Estimates, from a fitted model

For each compound: ML-estimated electrical resistivity [μΩ cm]; ML-estimated Young modulus [GPa]; ML-estimated Hill shear modulus [GPa]; ML-estimated volume modulus [GPa]; ML-estimated fusion temperature [K]
SiV [Pnma] | 62 288 110 179 2000
IrSi2 | 24 131 49 203 1800
Ca2Re3O9 | 120 184 71 151 1700
AsCoLi [#129] | 110 90 36 61 1200
HoRu2Ge2 | 45 154 58 136 2000
SnRh3Si | 54 199 76 194 1700
Ru3Ge7 | 110 182 71 158 1500
Zn0.2Al0.8 | 6.8 84 31 75 790
AlSi2SmY2 | 90 138 56 77 1800
Al9SrTi2 | 43 144 59 81 1500
Fe2GaGe2 | 160 165 64 128 1100
NNa5Sr3 [#62] | 21 12.4 5.1 12.9 670
Ag2Ce2Mg | 90 44.8 16 46.4 990
Co3MnN | 120 207 79 186 1400
AlSeTi2 [#194] | 65 158 62 108 1800
Tl2Y5 | 150 71 27 55 1500
Ta0.06Ti0.94 | 69 109 42 106 1700
TmBe13 | 16 274 120 122 1900
CaGe2Ru2 | 61 131 51 107 1600
PrBi2 | 80 61 23 56 1300
ErRh2Sb2 | 73 108 39 121 1700
LaNi2Sn | 71 79 29 85 1500
K24Ni136 | 21 140 53 113 1400
Fe2PrSn2 [#139] | 190 95 35 78 1500
LiS4Ti2 | 568 76 30 71 1500
LaMn4P12 | 260 248 110 132 1500
AgAl3Dy | 22 129 51 87 1400
CoNi2Se4 | 190 93 35 80 1100
ZrSiPd | 190 242 90 171 2100
Al4CoGe2La | 49 136 56 92 1400
Rh0.3Pt0.7 | 11 234 90 271 1900